Surrogate-model predictions for possibly hypothetical materials

Calculations on Sc3CdAlS7 (space group P63) with ML-hybrid DFT (HSE06) yield an electronic permittivity of 6.45.
With ML-DFT (r2SCAN), we obtain for LiScC (space group P63/mmc) a static dielectric constant of 49.2.
Calculations on the TaTi2H7 (0001) surface (space group P-3m1, trigonal) with ML-DFT (r2SCAN) yield a work function of 3.97 eV.
With ML-DFT (r2SCAN), we obtain for ZnFe2La6 (space group Immm, orthorhombic) a plasma frequency of 1.81 eV.
Calculations on Mg4P6N12Te (space group P63mc) with ML-DFT (r2SCAN) yield a hole mass of 4.6 m_e.
With ML-DFT (r2SCAN), we obtain for Al5In3O12 (space group Ia-3d, cubic) a static dielectric constant of 13.9.
With ML-r2SCAN+rVV10, we obtain for Y2I5 (space group P2_1/m, monoclinic) a formation energy of -1.54 eV/atom.
With ML-DFT (r2SCAN), we obtain for Rh22Fe7Al28Be2 (space group P2/m, monoclinic) a plasma frequency of 2.82 eV.
With ML-r2SCAN+rVV10, we obtain for the neutral point defect Vac_Ge in Pt2Ca2Ge (space group C2/c, monoclinic) (germanium chemical potential at its upper limit) a formation energy of 2.41 eV.
Calculations on the PtEu2H6 (111) surface (space group Fm-3m, cubic) with ML-r2SCAN+rVV10 yield a surface energy of 0.68 J/m2.
With ML-r2SCAN+rVV10 with HSE06 band edges, we obtain for P63/mmc K3Sb(0001) on F-43m InP(110) a valence offset (film less substrate) of 1.13 eV.
Calculations on the Ni(111)–1L-BiOI interface with ML-r2SCAN+rVV10 with HSE06 band edges (remark: this method failed a lab check) yield an electron barrier of -0.56 eV.
Calculations on ZnBa2O2Te (space group P2_1, monoclinic) with ML-DFT (r2SCAN) yield an estimated band gap of 2.68 eV.
Calculations on NbBi2O5 (space group P4/mmm, tetragonal) with ML-DFT (r2SCAN) yield a bulk modulus of 130 GPa.
With ML-DFT (r2SCAN), we obtain for Pd4MoV (space group Pmmm, orthorhombic) an estimated band gap of 0.00 eV.
Calculations on Ac2PmNa3S6 (space group C2/m, monoclinic) with ML-hybrid DFT (HSE06) (remark: 4f levels left out) yield an estimated band gap of 3.46 eV.